Surrogate-model predictions

ML-r2SCAN run on ZnS (F-43m), Al_int(+1), zinc-blende finished: migration energy = 1.1 eV
surrogate r2SCAN run on MgO (Fm-3m), migration of interstitial Ag, rock-salt, charge 0 finished: rate-limiting migration barrier = 0.64 eV
ML-predicted HSE06 run on SiC (F-43m), Co substituting Si and migrating via a Si vacancy [-1], 3C finished: kinetic barrier to long-range diffusion = 4.27 eV
ML-HSE06 run on BAs, -2 state of O(i), zinc-blende finished: energy barrier for diffusion (excluding formation) = 1.87 eV
estimated r2SCAN run on Ga2O3, -1 state of N atom at an interstitial site, β-phase finished: migration enthalpy = 1.35 eV
ML-estimated r2SCAN run on GeO2 (P3121), interstitial C atoms carrying total charge 0, α-quartz finished: migration barrier = 2.27 eV
surrogate r2SCAN run on AlAs (F-43m), N substituting As and migrating via a As vacancy, q = +1, zinc-blende finished: migration barrier = 2.63 eV
surrogate HSE06 run on ZnTe (F-43m), Co migration by the interstitial mechanism, zinc-blende, charge +3 finished: migration barrier = 1.07 eV
ML-predicted r2SCAN run on YOF (R-3m), Br interstitial [+1], rhombohedral finished: hopping barrier for long-range diffusion = 1.28 eV